These calculated values have been blurred a little, so none is exact.

For Mg replacing Ge or Si at the interface between Si0.75Ge0.25 and the Si(001) substrate (1.69×10¹⁴ per cm²) (remark: the alloy is an ordered stand-in), the approximate DFT-r2SCAN site energy inside Si0.75Ge0.25 with respect to that inside Si is -0.27 eV.
Modelling a N atom occupying an O lattice site paired with a Li atom occupying a Zn lattice site in B4 ZnO (remark: a level of Li_Zn(0) may be missing; Li_Zn probably holds its hole too weakly here) with approximate DFT-HSE06, one finds that the Eb (neutral pair from neutral constituents, positive if bound) is 1.1 eV.
The approximate r2SCAN+rVV10 with HSE06 band edges data give the valence band offset Ev(B4C) − Ev(YNiSb) for monoclinic B4C(010) on a half-Heusler YNiSb(110) substrate as about -0.28 eV.
Result for an In0.375Al0.625Sb/InAs0.5P0.5 heterostructure grown on GaSb(001), approximate HSE06 with spin–orbit coupling level, conduction band offset Ec(InAs0.5P0.5) − Ec(In0.375Al0.625Sb): -1.26 eV.
For interstitial H paired with a B atom occupying a Be lattice site in bromellite (BeO) (remark: B_Be–H_i(-4) may not be converged), approximate DFT-HSE06 gives the (2-/4-) thermodynamic transition level above the valence band edge as 8.09 eV.
Using approximate HSE06 with spin–orbit coupling, we find that the electron barrier height shift for Ga for Ge in plane 5 (site 8, with 1 Ge and 3 Si as neighbours) at a contact of amorphous Ti0.50(Si,Ge)0.50 on Si0.5Ge0.5, wide sample 3 is about 0.3 eV.
For the BiTeBr/PbI2 vdW heterojunction (remark: this method failed a lab check: barrier for holes), approximate r2SCAN+rVV10 with HSE06 band edges gives the valence band offset Ev(PbI2) − Ev(BiTeBr) as about 0.03 eV.
Based on approximate DFT-HSE06, the bulk-to-interface segregation energy ΔE_seg (Si0.75Ge0.25 bulk reference) for Al in place of Ge or Si at the interface of Si0.75Ge0.25 on Si(001) (1.69×10¹⁴ per cm²) (remark: the alloy is an ordered stand-in) is estimated at 0.07 eV.
Within approximate DFT-HSE06, the Eb (EF at the CBM, positive if bound) for a Hf atom occupying an Y lattice site paired with a F atom occupying an O lattice site in bixbyite Y2O3 comes to 0.1 eV.
Checked the approximate DFT-HSE06 metastable (0/-) thermodynamic transition level below the conduction band edge for interstitial F paired with interstitial F in Ga1 In1 O4 Zn1 (P2/m, an ordered alloy) and got about 0.9 eV.
Within approximate DFT-r2SCAN, the upper limit on E_mig for (1 0 0) in-plane diffusion for Al-vacancy-assisted migration of Al-site Si in Al2 O3 (C2/m, θ-phase, -2 charge state) comes to 3.79 eV.
